La6InOsRu (C2/m) / ML-r2SCAN / incompressibility: 38 GPa
Pt2MoTi5 (I4/mmm) / ML-r2SCAN / incompressibility: 179 GPa